Machine-learning estimates, not calculations

ML-predicted r2SCAN+rVV10 gives P63/mmc WB2(10-12) on Pm-3m Ti3InN(100) a work of separation of 4.45 J/m². ML-predicted r2SCAN+rVV10 predicts that Nb2GaC(0001)/ScGe(111) has a work of separation of 3.64 J/m². ML-predicted r2SCAN+rVV10 predicts that B(10-11)/SeO2(100) has a work of separation of 2.92 J/m². ML-predicted r2SCAN+rVV10 predicts that YPt3(100)/Pt2Si(100) has a work of separation of 3.51 J/m². ML-predicted r2SCAN+rVV10 gives LaRh2(100)/SrTe(100) (remark: this method failed a lab check: work of separation) a work of separation of 1.15 J/m². ML-predicted r2SCAN+rVV10 gives Cu2ZnGeTe4(001)/NaErS2(10-14) a work of separation of 0.54 J/m². ML-predicted r2SCAN+rVV10 gives Fe3Si(110)/Ir2Si(100) a work of separation of 4.24 J/m². ML-predicted r2SCAN+rVV10 gives Fm-3m KBr(100) on I4/mmm Ba2ZrS4(001) a work of separation of 0.29 J/m².